# Predictions of a model fitted to DFT for possibly hypothetical materials (not simulated directly)

Calculations on cubic Ge(100) with an orthorhombic TlF(001) overlayer with ML-r²SCAN+rVV10 (remark: this method failed a lab check) yield a work of interfacial separation of 0.66 J m-2. With ML-r²SCAN+rVV10, we obtain for single-layer HfS2 contacted by Pb(100) an unrelaxed work of adhesion of 0.41 J m-2. With ML-r2SCAN meta-GGA, we obtain for amorphous Nb48Mo39Zr7Si6 oxynitride with 33% N (remark: a learned potential made the glass) an ε(0) of 23.8. With ML-r²SCAN with HSE06 band edges, we obtain for an oxygen atom occupying a phosphorus lattice site (O(P)) in CuAl3P2Se2 (No. 115) (remark: further charges may be stable) a transition level ε(0/-1) measured from the VBM of 1.25 eV. With ML-r²SCAN+rVV10 with HSE06 band edges, we obtain for Pm-3m YZn(111) on Pmn21 Cu2ZnSiS4(010) (remark: this method failed a lab check) a barrier height ΦBn of 1.11 eV. With ML-r²SCAN+rVV10, we obtain for Sr2BiInSe5 (No. 36) an isotopically pure average lattice thermal conductivity at room temperature (r2SCAN, BTE) of 1.11 W/mK. Calculations on the (10-10) surface plane of Ba3Ti6O12N2 (No. 147) (from the bulk band edges) with ML-r2SCAN meta-GGA yield an ionization potential of 5.09 eV. Calculations on melt-quenched amorphous Ge–Si–S (13 at.% Ge, 78 at.% Si and 9 at.% S) with ML-HSE06 hybrid DFT (remark: a learned potential made the glass) yield a predicted band gap Eg excluding band-tail states of 1.98 eV.